formula & space group & system & method & remark & result \\
\hline
monoclinic niobium oxide arsenate & C2 & - & ML-r²SCAN & - & shear modulus G 50 GPa \\
S2Al3Os & R-3m & (0001) surface & ML-r²SCAN & - & E_surf 0.19 J/m2 \\
copper & - & dilute limit of Ga doping & ML-r²SCAN & - & enthalpy of solution from the pure element -0.45 eV \\
film of crystalline AlNb on amorphous SiO₂ & - & - & ML-r²SCAN & a learned potential made the glass & W_sep (unrelaxed) 1.49 J/m2 \\
a-SiO₂/a-HfO₂ interface with Sc–Y oxide interlayer (cation ratio 75:25) & - & - & ML-r²SCAN & a learned potential made the glass; this method failed a lab check; the HfO2 is largely crystalline & gate threshold voltage shift -0.188 V \\
Fe(100) [Im3̄m]/Sr₂GeSe₄(100) [Ama2] & - & - & ML-r2SCAN+rVV10 with HSE06 band edges & this method failed a lab check & n-type Schottky barrier 0.65 eV \\
Ag14SnPt3Au21 & Cmmm & - & ML-r²SCAN & - & estimated band gap Eg 0.00 eV \\
junction between In₀.₀₆₂₅Al₀.₄₃₇₅Ga₀.₅As₀.₆₈₇₅Sb₀.₃₁₂₅ and AlAs₀.₃₁₂₅P₀.₆₈₇₅ on a (001) In₀.₁₈₇₅Ga₀.₈₁₂₅As substrate & - & - & ML-HSE06 + SOC & this method failed a lab check & valence band step from AlAs₀.₃₁₂₅P₀.₆₈₇₅ to In₀.₀₆₂₅Al₀.₄₃₇₅Ga₀.₅As₀.₆₈₇₅Sb₀.₃₁₂₅ 0.93 eV \\
Rh(001) bonded to Al₂SiO₅(101) & - & - & ML-r2SCAN+rVV10 with HSE06 band edges & - & n-type Schottky barrier 3.24 eV \\
NaTc2O2F6 & C2/m & - & ML-r²SCAN & - & ΔEf -2.30 eV/atom \\
amorphous Sb17Ga20Se51Te12 & - & - & ML-r2SCAN+rVV10 & a learned potential made the glass & mass density ρm 5.06 g cm⁻³ \\
Hf2Au on Ge(111) & - & - & ML-r²SCAN & - & energy per unit interface area 0.29 J/m2 \\
rhombohedral Sc₂InP & R3̄m & - & ML-r²SCAN & - & bulk modulus B0 76 GPa \\
(114) tetragonal beryllium silicate surface & I4̄ & - & ML-r2SCAN+rVV10 & - & valence band maximum below the vacuum level 7.82 eV \\
(101̄4) rhombohedral Mg₇Mn₃V₃O₁₃ surface & R3 & - & ML-r²SCAN & - & E_surf 1.19 J/m2 \\
orthorhombic Ca₂HfS₄ & Cmmm & interstitial calcium diffusion, ion charge: 2, path: the easiest & ML-HSE06 on a learned potential's paths & - & migration barrier 1.40 eV \\